| Compound | Space group | Case | Method | Remark | Result |
|---|---|---|---|---|---|
| Ge7 Th3 | Cmmm, #65 | - | ML-DFT (r2SCAN) | - | free-carrier plasma frequency 3.28 eV |
| I41md TaAs(103) on Ia-3d Y3Al5O12(100), fit 3 | - | - | ML-r2SCAN+rVV10 with HSE06 band edges | this method failed a lab check | n-SBH 2.31 eV |
| Ca1 Hg6 Mg2 | P-3m1, #164 | neutral vacancy on the Mg sublattice, μ_Mg at the Mg-rich limit | ML-DFT (r2SCAN) | - | defect formation enthalpy ΔHf 0.72 eV |
| GaAs1−xSbx (x = 0.8125)/AlAs1−xSbx (x = 0.625) heterojunction, strained to In0.25Al0.75Sb (001) | - | - | ML-HSE06+SOC | this method failed a lab check | barrier height for electrons going from the first layer to the second layer 0.52 eV |
| MgBeO2 | I-42d | (110) surface | ML-DFT (r2SCAN) | - | E_vac − E_VBM 6.13 eV |
| Sr2Br3Cl | C2/m | - | ML-hybrid DFT (HSE06) | - | predicted bandgap 5.81 eV |
| As1 N1 U1 | P4/nmm, #129 | - | ML-DFT (r2SCAN) | - | ΔEf -1.31 eV per atom |
| Al3 Ni1 Sc2 Se2 Zr1 | Amm2, #38 | - | ML-DFT (r2SCAN) | - | ΔEf -0.99 eV per atom |
| Sc2CCl2 | R-3m | (01-12) surface | ML-r2SCAN+rVV10 | - | E_vac − E_VBM 5.24 eV |
| Cu(100) on a SrPo(100) substrate | - | - | ML-r2SCAN+rVV10 | this method failed a lab check | separation work 1.07 J/m² |
| Ho1 O48 Sc31 | P1, #1 | - | ML-DFT (r2SCAN) | - | shear modulus 84 GPa |
| Ag2 Br6 Ge1 Na2 | C2/m, #12 | - | ML-r2SCAN+rVV10 | - | hole effective mass 1.13 m₀ |
| In0.8125Al0.1875As0.1875P0.8125/AlAs1−xSbx (x = 0.75) heterojunction, strained to InP (001) | - | - | ML-HSE06+SOC | this method failed a lab check | barrier height for electrons going from the first layer to the second layer 0.44 eV |
| Cu1 La1 Se2 Sr1 Te1 | Cmcm, #63 | - | ML-r2SCAN+rVV10 | - | ΔEf -1.68 eV per atom |
| BaAlGa3 | I-4m2 | - | ML-DFT (r2SCAN) | - | shear modulus 38.6 GPa |
| lanthanum oxyiodide (LaOI) | P4/nmm, #129 | - | ML-DFT (r2SCAN) | without LO-TO splitting | top zone-centre optical mode 443 cm^-1 |
| AlP/ZnxCd1−xS (x = 0.5625) heterojunction, strained to GaAs (001) | - | - | ML-HSE06+SOC | this method failed a lab check | barrier height for holes going from the first layer to the second layer 0.68 eV |
| Bi2Fe2O5 | Pna21 | - | ML-hybrid DFT (HSE06) | - | ε∞ 5.77 |
| Ag3 Sb4 Sr2 Zn1 | P-4m2, #115 | - | ML-DFT (r2SCAN) | - | free-carrier plasma frequency 4.51 eV |
| Ga1 Ni1 O2 | Pban, #50 | - | ML-r2SCAN+U | - | B0 151 GPa |
| melt-quenched amorphous (ZnO)0.609(In2O3)0.149(WO3)0.241 | - | - | ML-r2SCAN with HSE06's shift | a learned potential made the glass; this method failed a lab check | predicted Tauc band gap 3.40 eV |
| melt-quenched amorphous Si0.55Ta0.3Y0.15O1.29N0.53 | - | - | ML-DFT (r2SCAN) | a learned potential made the glass | formation energy per atom -2.43 eV per atom |
| Rh1 Sb2 Sr1 | Cmcm, #63 | - | ML-r2SCAN+rVV10 | - | ΔEf -0.82 eV per atom |
| CuMg2InS4 | I-42m | Fe on In's site | ML-r2SCAN with HSE06 band edges | further charges may be stable | (-1/0) acceptor level above the valence band 1.64 eV |